Task: estimate the ML-r²SCAN with HSE06 band edges result for NiBi2 on ZnO(0001) (remark: this method failed a lab check).
Answer: electron Schottky barrier -0.48 eV

Task: estimate the ML-r²SCAN with HSE06 band edges result for MgCu2 on 4H-SiC(0001) (remark: this method failed a lab check).
Answer: electron Schottky barrier 1.56 eV

Q: What does ML-r²SCAN with HSE06 band edges give for the aluminum nitride (000-1)/calcium monosilicide interface (remark: this method failed a lab check)?
A: The electron Schottky barrier is 3.01 eV.

Task: estimate the ML-r²SCAN with HSE06 band edges result for ZrSi on AlGaN2(10-10) (remark: this method failed a lab check).
Answer: electron Schottky barrier 1.62 eV

Q: What does ML-r²SCAN with HSE06 band edges give for ScGa3 on InP(001) (remark: this method failed a lab check)?
A: The electron Schottky barrier is 0.13 eV.

Q: What does ML-r²SCAN with HSE06 band edges give for the InGaP2(001)/PdSn3 interface (remark: this method failed a lab check)?
A: The electron Schottky barrier is 0.92 eV.

Q: What does ML-r²SCAN with HSE06 band edges give for NiSi2 on 4H-SiC(000-1) (remark: this method failed a lab check)?
A: The electron Schottky barrier is 1.29 eV.

Q: What does ML-r²SCAN with HSE06 band edges give for the silicon(100)/V3B2 interface, with interfacial P (remark: this method failed a lab check)?
A: The electron Schottky barrier is 0.44 eV.

Q: What does ML-r²SCAN with HSE06 band edges give for the aluminum antimonide (001)/magnesium diboride interface (remark: this method failed a lab check)?
A: The electron Schottky barrier is 0.79 eV.

Q: What does ML-r²SCAN with HSE06 band edges give for ScIn3 on CdZnTe2(110) (remark: this method failed a lab check)?
A: The electron Schottky barrier is 0.41 eV.

Q: What does ML-r²SCAN with HSE06 band edges give for the InAlP2(001)/NbAu2 interface (remark: this method failed a lab check)?
A: The electron Schottky barrier is 1.14 eV.

Task: estimate the ML-r²SCAN with HSE06 band edges result for the germanium(100)/ditungsten boride interface (remark: this method failed a lab check).
Answer: electron Schottky barrier 0.56 eV

Q: What does ML-r²SCAN with HSE06 band edges give for the aluminum nitride (0001)/ZrPt3 interface (remark: this method failed a lab check)?
A: The electron Schottky barrier is 3.12 eV.

Q: What does ML-r²SCAN with HSE06 band edges give for Ni3Si on F-terminated diamond(001) (remark: this method failed a lab check)?
A: The electron Schottky barrier is 1.62 eV.

Q: What does ML-r²SCAN with HSE06 band edges give for the β-Ga2O3(-201)/Pd3Sn interface (remark: this method failed a lab check)?
A: The electron Schottky barrier is 0.96 eV.

Q: What does ML-r²SCAN with HSE06 band edges give for the zinc oxide (10-10)/ScPd2Ga interface (remark: this method failed a lab check)?
A: The electron Schottky barrier is -0.31 eV.